Estimates, from a fitted model

# ML-estimated highest optical phonon frequency [cm⁻¹]; ML-estimated total thermal conductivity [W/(m K)]; ML-estimated enthalpy of formation from the elements [eV/atom]
Ti0.2Sn0.8Se2: 273, 1.48, -0.56
P5S4: 576, 3.17, -0.19
ClF5: 879, 1.09, -0.71
SrHf0.43Ti0.57O3 (Pm-3m, cubic): 757, 6.3, -3.57
SiSnO4 (I41/amd, tetragonal): 1024, 16.5, -2.51
Bi0.2Gd0.8CrO4F: 972, 1.81, -2.55
CuSrAsHO5: 1876, 2.46, -1.81
GaCsO2: 734, 3.14, -2.12
V2Y2Ba5Sb2O18: 857, 1.46, -2.98
MgAgAsO4: 879, 2.04, -1.76
Sr5P8: 443, 2.18, -1.02
ZnCa2SO6: 1134, 2.03, -2.53
IrCeO4: 674, 7.6, -2.29
Sn2Bi: 105, 11.8, -0.06
Ca0.7Sr0.3Si2: 435, 16.2, -0.39
ClO2: 1111, 2.91, 0.02
Hf0.9Y0.1O1.909: 765, 3.21, -3.87
Sn2BaSb2 (I4/mmm, tetragonal): 148, 1.45, -0.52
Y4COCl6: 675, 1.57, -2.51
InRb2Br5: 214, 0.53, -1.56
NiSn(GeO3)3: 886, 4.96, -1.84
Ta2Cd4O9: 776, 3.07, -2.21
Ba2.2Sr8.8C2N10: 1690, 1.47, -0.83
CsGeNO: 976, 2.79, -1.16